Fr2PtSe2 (Immm), fluorine at the selenium position
functional: ML-HSE06
remark: further charges may be stable
transition level ε(0/+) measured from the VBM: 0.88 eV